Neural-network predictions for real and hypothetical materials:

| formula | space group | case | method | remark | defect formation energy with E<sub>F</sub> halfway between the VBM and CBM [eV] |
|---|---|---|---|---|---|
| orthorhombic scandium(III) oxide | Fddd, orthorhombic | scandium vacancy defect, in the growth environment that most promotes this defect | ML-r2SCAN with HSE06 band edges | further charges may be stable | 2.07 |